These calculated values have been blurred a little, so none is exact.

For a system consisting of Se incorporated on the N sublattice at the In0.25Ga0.75N-on-GaN(0001) interface (0.95×10¹⁴/cm²), the approximate r²SCAN segregation energy from bulk GaN is -0.83 eV.
At the approximate HSE level, the peak energy of the highest guest-atom jump for vacancy-mediated Sn diffusion on the B sublattice in zinc-blende boron arsenide (charge state -2) (remark: The r2SCAN search in 216 sites also met a path whose top is at only about 3.6 eV) is 1.69 eV.
The approximate r²SCAN value of the change in the band offsets of GaAs relative to Ge for the GaAs/Ge(001) heterojunction with Sn replacing an interfacial Ge atom (0.78×10¹⁴/cm²) is about 0.0 eV.
The approximate HSE prediction for the energy with respect to the main interfacial site when replacing Si in the silicon interior of the Si0.5Ge0.5/Si(001) heterostructure with an interfacial Ge or Si atom replaced by S (1.69×10¹⁴/cm²) (remark: the alloy is an ordered stand-in) is about 0.06 eV.
In the case of interstitial O at the Ge/Si0.25Ge0.75(001) interface (1.59×10¹⁴/cm²) (remark: the alloy is an ordered stand-in), the ΔE (interface interstitial minus main interface site) from approximate HSE is 0.03 eV.
If approximate r²SCAN+rVV10 with HSE06 band edges is used for 1L-MoSi2N4/1L-WSTe, the resulting CBO (MoSi2N4 relative to WSTe) is about -1.2 eV.
Entry for C on O's site next to Mg on Hf's site in HfZrO4 (Pc, an ordered alloy): approximate r²SCAN metastable (2+/1+) thermodynamic transition level above the valence band edge = 2.80 eV.
The approximate r²SCAN+rVV10 number for the energy per unit area to separate the interface into unrelaxed slabs of single-layer GeSe contacted by Pt (100) (remark: the sheet didn't stay whole) is about 3.12 J m-2.
Property: pairing energy for (Y_Al-Y_Al)¹⁺ formed from Y_Al⁰ + Y_Al¹⁺ (energy released on pairing); system: the complex formed by Y replacing Al and Y replacing Al (Y_Al–Y_Al) in wurtzite aluminum nitride; approximate r²SCAN value: -0.29 eV.
Entry for Li diffusing interstitially in zinc-blende gallium phosphide (charge state +1): approximate HSE migration barrier in all three dimensions = 0.6 eV.
In the approximate r²SCAN+rVV10 with HSE06 band edges description of I4/mmm Sm2O2Te(101) on P21/c Ba3As14(010) (remark: 4f levels left out), the CBO (Sm2O2Te relative to Ba3As14) is 1.28 eV.
The predicted E(Ga site, 1st atomic layer of GaAs) − E(main interface site) for the Mg-for-Ga or Mg-for-In substitution at the heterointerface of In0.25Ga0.75As on (001)-oriented GaAs (1.56×10¹⁴/cm²), using approximate r²SCAN, is about 0.2 eV.
Here the energy per unit area to separate the interface into unrelaxed slabs for single-layer h-BN contacted by NiSi2 (111) is given by approximate r²SCAN+rVV10 as 0.3 J m-2.
Q: What is the approximate r²SCAN with HSE06 band edges p-type Schottky barrier height for Ti2AlC on O-terminated diamond(001) (remark: this method failed its lab check)? A: about 1.67 eV.
Evaluating the (3+/1+) thermodynamic transition level above the valence band edge for the complex formed by C replacing O and F replacing O (C_O–F_O) in bixbyite indium oxide (#206) with approximate HSE gives about 2.43 eV.
Approximate r²SCAN+rVV10 with HSE06 band edges CBO (GeSe relative to SnS2) for GeSe on SnS2 (remark: unreliable, as it has next to no gap): 1.10 eV.
For the (0/1−) thermodynamic transition level above the valence band edge for the complex formed by Sr replacing La and Y replacing La (Sr_La–Y_La) in A-lanthanum oxide, the approximate PBE0 value is 1.14 eV.
Estimated segregation energy from bulk GaAs for P incorporated on the As sublattice at the In0.25Ga0.75As-on-GaAs(001) interface (0.78×10¹⁴/cm²) (approximate r²SCAN): -0.1 eV.
